{"formula": "NdVO4", "sg": "Cmcm", "case": "one neodymium and one vanadium atom with their lattice sites swapped, charge: 0", "xc": "ML-r2SCAN", "E_f (close antisite pair) [eV]": 5.14}
{"formula": "CuGaCr4Se8", "sg": "P312", "case": "one copper and one gallium atom with their lattice sites swapped, charge: 0", "xc": "ML-r2SCAN", "E_f (close antisite pair) [eV]": 0.51}
{"formula": "BaSrCoHgP4O16", "sg": "C2/m", "case": "one strontium and one cobalt atom with their lattice sites swapped, charge: 0", "xc": "ML-r2SCAN+U", "E_f (close antisite pair) [eV]": 3.28}
{"formula": "ordered Mg0.25Zn0.75Te", "sg": "P-43m", "case": "one magnesium and one zinc atom with their lattice sites swapped, charge: 0", "xc": "ML-r2SCAN", "E_f (close antisite pair) [eV]": -0.07}
{"formula": "TiPt3", "sg": "Pm-3m", "case": "one titanium and one platinum atom with their lattice sites swapped, charge: 0", "xc": "ML-r2SCAN", "E_f (close antisite pair) [eV]": 2.17}
{"formula": "Rb4K2BiSb", "sg": "P-6m2", "case": "one rubidium and one bismuth atom with their lattice sites swapped, charge: 0", "xc": "ML-r2SCAN", "E_f (close antisite pair) [eV]": 1.98}
{"formula": "AsS", "sg": "Fm-3m", "case": "one arsenic and one sulfur atom with their lattice sites swapped, charge: 0", "xc": "ML-r2SCAN+rVV10", "E_f (close antisite pair) [eV]": 0.40}
{"formula": "La2IrZn", "sg": "Amm2", "case": "La and Zn on each other's sites, charge: 0", "xc": "ML-r2SCAN", "E_f (close antisite pair) [eV]": 1.63}